Estimated by a model fitted to DFT

ML-estimated HSE06 gives Be on Mo's site next to interstitial H in 2H-MoS2 in P63/mmc (remark: shallow levels aren't counted) a double acceptor level (-/2-) above Ev of 0.94 eV. ML-HSE06 predicts that a Zr vacancy paired with Na incorporated on the Zr sublattice in baddeleyite (ZrO2) (remark: shallow levels aren't counted) has a transition level (-/3-) above Ev of 1.82 eV. ML-predicted HSE06 predicts that a Cr interstitial defect paired with Sr incorporated on the Hf sublattice in monoclinic HfO2 (remark: shallow levels aren't counted) has a triple acceptor level (2-/3-) above Ev of 5.34 eV. surrogate HSE06 gives Na incorporated on the In sublattice paired with B incorporated on the In sublattice in InP (remark: shallow levels aren't counted) an acceptor level (0/-) above Ev of 0.22 eV. ML-HSE06 gives Pt on C's site next to vanadium (V, which isn't a vacancy) on Si's site in 4H-SiC in P63mc (remark: shallow levels aren't counted) a triple donor level (3+/2+) above Ev of 0.33 eV. estimated HSE06 gives Ga incorporated on the Zn sublattice paired with Fe incorporated on the Zn sublattice in ZnO (remark: shallow levels aren't counted) a double donor level (2+/+) above Ev of 1.32 eV. ML-HSE06 gives a F interstitial defect paired with Cl incorporated on the O sublattice in hafnon (HfSiO4) (remark: shallow levels aren't counted) a donor level (+/0) above Ev of 1.22 eV. ML-HSE06 gives Ba on Ga's site next to Mn on Ga's site in zinc-blende GaAs in F-43m (remark: shallow levels aren't counted) an acceptor level (0/-) above Ev of 0.48 eV. ML-HSE06 gives P incorporated on the O sublattice paired with Mg incorporated on the Zr sublattice in ordered Hf0.5Zr0.5O2 in #7 (ordered alloy structure) (remark: shallow levels aren't counted) a transition level (+/-) above Ev of 3.09 eV. estimated HSE06 predicts that Sr incorporated on the Ga sublattice paired with As incorporated on the N sublattice in GaN (remark: shallow levels aren't counted) has a donor level (+/0) above Ev of 0.8 eV. ML-estimated HSE06 gives Re on Si's site next to Y on Si's site in alpha-quartz SiO2 in P3221 (remark: shallow levels aren't counted) a double donor level (2+/+) above Ev of 1.7 eV. ML-HSE06 gives N on C's site next to interstitial F in C in Fd-3m (remark: shallow levels aren't counted) an acceptor level (0/-) above Ev of 4.62 eV. ML-HSE06 predicts that C on La's site next to F on O's site in hexagonal La2O3 in P-3m1 (remark: shallow levels aren't counted) has a transition level (4-/6-) above Ev of 5.11 eV. ML-predicted HSE06 gives Se incorporated on the N sublattice paired with Cd incorporated on the B sublattice in hexagonal BN (remark: shallow levels aren't counted) a double donor level (2+/+) above Ev of 0.17 eV. estimated HSE06 gives interstitial Si paired with a Cu interstitial defect in Si (remark: shallow levels aren't counted) an acceptor level (0/-) above Ev of 0.95 eV. ML-estimated HSE06 gives Na incorporated on the Ge sublattice paired with Ca incorporated on the Ge sublattice in tetragonal GeO2 (remark: shallow levels aren't counted) a transition level (3-/4-) above Ev of 2.56 eV. ML-estimated HSE06 gives K on Ga's site next to Si on Ga's site in zinc-blende GaP in F-43m (remark: shallow levels aren't counted) an acceptor level (0/-) above Ev of 0.62 eV. ML-HSE06 gives Ti incorporated on the Al sublattice paired with P incorporated on the O sublattice in alpha-Al2O3 in #167 (remark: shallow levels aren't counted) a double donor level (2+/+) above Ev of 2.22 eV. ML-estimated HSE06 predicts that an O vacancy paired with Hf incorporated on the In sublattice in bixbyite In2O3 in #206 (remark: shallow levels aren't counted) has a transition level (3+/+) above Ev of 2.38 eV. surrogate HSE06 predicts that Mo on Zn's site next to interstitial C in zinc-blende ZnS in F-43m (remark: shallow levels aren't counted) has a double acceptor level (-/2-) above Ev of 3.04 eV. estimated HSE06 gives a Zr vacancy paired with Mo incorporated on the Zr sublattice in zircon-type ZrSiO4 (remark: shallow levels aren't counted) a transition level (0/2-) above Ev of 1.43 eV. estimated HSE06 predicts that Ga incorporated on the Si sublattice paired with Ba incorporated on the Si sublattice in zinc-blende Si0.5Ge0.5 (ordered alloy structure) (remark: shallow levels aren't counted) has an acceptor level (0/-) above Ev of 0.14 eV. ML-predicted HSE06 predicts that a Cr interstitial defect paired with P incorporated on the Si sublattice in beta-Si3N4 (remark: shallow levels aren't counted) has a triple donor level (3+/2+) above Ev of 0.5 eV. estimated HSE06 predicts that S on Sb's site next to interstitial Mn in zinc-blende GaSb in F-43m (remark: shallow levels aren't counted) has an acceptor level (0/-) above Ev of 0.76 eV.